# Learned estimates of DFT results (not simulated directly)

[ML-r2SCAN] K2Pd2Ge [#71]: cohesive energy E_c = 3.05 eV/atom
[ML-r2SCAN] Sn2YAl3O8 [#224]: lateral contraction ratio ν = 0.316
[ML-r²SCAN and r²SCAN+rVV10] Ag3In2TlSe6 [C2]: below-gap reflectance = 0.278
[ML-r2SCAN] ZnAu2Sn [#63]: imaginary part of the interband dielectric function at 2 eV = 19.9
[ML-r2SCAN] Cr2CoNiP4 [#166]: saturation magnetisation μ_0M_s = 0.010 T
[ML-r2SCAN] Sr2YInO5 [#36], temp. 300 K: lattice thermal conductivity at a crystallite size of 100 nm = 2.87 W m-1 K-1
[ML-r²SCAN with HSE06 band edges] LaSbS3 [P21/c], La on Sb's site, in the growth that favours it most (remark: further charges may be stable): formation energy at the VBM for charge state -1 = 3.19 eV
[ML-r2SCAN] AgAuZn4 [Cmmm]: unscreened free-electron (Drude) plasma energy = 8.41 eV
[ML-r²SCAN shifted to the HSE06 gap] RbSe2AtO8 [#12]: E_onset (direct absorption, α = 1/μm) = 4.23 eV
[ML-r²SCAN+U] BaNdSr2O6 [P4/mmm]: reflectance at the local minimum of the reflection spectrum = 1.2 %
[ML-r2SCAN] Al7Zn9Au5 [#11]: reflection dip wavelength λ_dip = 565 nm
[ML-r2SCAN] Ge3As2Se6 [R-3m]: optical anisotropy Δn = 1.381